Estimates, from a fitted model

For each compound: ML-estimated compression modulus [gigapascals]; ML-estimated room-temperature thermal conductivity [W m⁻¹ K⁻¹]; ML-estimated volume per atom [Å³]
WBr2O2 28, 1.93, 23
Be12Ni 130, 76, 8.2
fcc CoH 200, 36.2, 6.4
Hf3GeS 140, 7.4, 18.5
H3Sr3I3N2 23, 1.26, 25
P0.25As0.75OF 15, 1.67, 16.1
Hf0.936Fe0.104Mn1.06P0.9 160, 6.0, 14.3
Rb3N 10, 1.26, 44
rhombohedral Ag3As0.4Sb0.6S3 (R3c) 29, 0.266, 22
AlTa2Si2 190, 19.5, 15.1
Ni2Mo3O 290, 8.8, 12.6
SnNiSe3 39, 2.22, 22
Mn0.34Fe0.66 130, 18.4, 12.1
Ca4Ge23 62, 9.5, 21
LiScSe2 48, 2.61, 21
W4Er2O11 170, 4.02, 12.2
Mg0.27Fe0.73O (Fm-3m) 150, 6.6, 10.0
Ir2Ho2Se7 90, 2.45, 21
Hg9LaCa4 48, 15.8, 25
trigonal Mg2EuGe2 (P-3m1) 48, 3.54, 23
Ag3Co2LiO6 110, 2.49, 11.3
Ta0.38W0.62B 330, 42.0, 10.6
SbPSe4 22, 1.18, 27
Hg3Br4O 23, 0.449, 28